Ca2ZnNiSn in C2/m, no. 12 by ML-r2SCAN+rVV10 => plasma frequency 3.12 eV